Machine-learning estimates, not calculations

Task: estimate the estimated r2SCAN result for the -1 state of Re_Hf with a neighbouring V_Hf in HfO2 (Pca21) (polar orthorhombic).
Answer: migration barrier 3.03 eV